Estimated by a model fitted to DFT

cubic Nb3Au(110) with a hexagonal Be(10-11) overlayer / ML-r²SCAN+rVV10 / W_sep 4.3 J m⁻²
Fm-3m Ni(100) on Ibam SiS2(100) / ML-r²SCAN+rVV10 (remark: this method failed a lab check: work of separation) / W_sep 1.81 J m⁻²
tetragonal AlInP2(100) [zincblende (110)] with a cubic ScF3(110) overlayer / ML-r²SCAN+rVV10 / W_sep 1.41 J m⁻²
monoclinic GdTaO4(001) with a tetragonal HfO2(100) overlayer / ML-r²SCAN+rVV10 / W_sep 1.85 J m⁻²
Im-3m W(100) on Pm-3m TbHg(110) / ML-r²SCAN+rVV10 / W_sep 3.46 J m⁻²
cubic Si(110) with an orthorhombic YSi(010) overlayer / ML-r²SCAN+rVV10 (remark: this method failed a lab check: work of separation) / W_sep 2.19 J m⁻²
cubic YPt3(111) with a cubic PrMg(111) overlayer / ML-r²SCAN+rVV10 / W_sep 3.38 J m⁻²
rhombohedral KDyS2(10-14) with a hexagonal MgB2(10-11) overlayer / ML-r²SCAN+rVV10 (remark: this method failed a lab check: work of separation) / W_sep 0.98 J m⁻²
orthorhombic Ca3SiO(100) with an orthorhombic Ni2Si(100) overlayer / ML-r²SCAN+rVV10 (remark: this method failed a lab check: work of separation) / W_sep 2.19 J m⁻²
cubic Co2FeGa(111) with an orthorhombic PtGe(011) overlayer / ML-r²SCAN+rVV10 / W_sep 3.3 J m⁻²
V-terminated V2AlC(0001) (211 MAX type)/NiAl(110) interface / ML-r²SCAN+rVV10 (remark: this method has passed no lab check, and failed one on pairs that react) / W_sep 4.42 J m⁻²
cubic Ca3PN(100) with a tetragonal TiH2(112) overlayer / ML-r²SCAN+rVV10 (remark: this method failed a lab check: work of separation) / W_sep 1.72 J m⁻²
cubic ZnSe(100) with a cubic ScRh3(100) overlayer / ML-r²SCAN+rVV10 (remark: this method failed a lab check: work of separation) / W_sep 2.65 J m⁻²
Cmce P(010) on C2/c Y2GeO5(20-1) / ML-r²SCAN+rVV10 / W_sep 0.36 J m⁻²
tetragonal Sr2ZnN2(001) with a cubic Rh2P(110) overlayer / ML-r²SCAN+rVV10 (remark: this method failed a lab check: work of separation) / W_sep 1.52 J m⁻²
Fm-3m NdTe(100) on Fd-3m HfMo2(111) / ML-r²SCAN+rVV10 / W_sep 2.44 J m⁻²